a-Ga0.6Ta0.4O1.9/InGaAs2 insulator-semiconductor interface | ML-r2SCAN with hybrid band edges (remark: a learned potential made the glass; this method failed a lab check) | conduction band offset (insulator relative to the semiconductor) 2.07 eV
a-HfZnO3/In2AsP insulator-semiconductor interface | ML-r2SCAN with hybrid band edges (remark: a learned potential made the glass; this method failed a lab check) | conduction band offset (insulator relative to the semiconductor) 2.13 eV
a-Mg0.8Ba0.2O/InSb insulator-semiconductor interface | ML-r2SCAN with hybrid band edges (remark: a learned potential made the glass; this method failed a lab check) | conduction band offset (insulator relative to the semiconductor) 2.90 eV
amorphous Ba0.6Zr0.4O1.4 on Si | ML-r2SCAN with hybrid band edges, after melting in r2SCAN (remark: this method failed a lab check) | conduction band offset (insulator relative to the semiconductor) 1.34 eV
amorphous Sc0.6Sr0.4O0.79P0.34 on SiGe | ML-r2SCAN with hybrid band edges (remark: a learned potential made the glass; this method failed a lab check) | conduction band offset (insulator relative to the semiconductor) 1.55 eV
a-Ge0.8Y0.2O1.9/InGaAs2 insulator-semiconductor interface | ML-r2SCAN with hybrid band edges (remark: a learned potential made the glass; this method failed a lab check) | conduction band offset (insulator relative to the semiconductor) 1.72 eV
a-AlO0.6N0.6/4H-SiC insulator-semiconductor interface | ML-r2SCAN with hybrid band edges (remark: a learned potential made the glass; this method failed a lab check) | conduction band offset (insulator relative to the semiconductor) 0.42 eV
a-Sn0.8Nb0.2O2.1/4H-SiC insulator-semiconductor interface | ML-r2SCAN with hybrid band edges (remark: a learned potential made the glass; this method failed a lab check) | conduction band offset (insulator relative to the semiconductor) -1.40 eV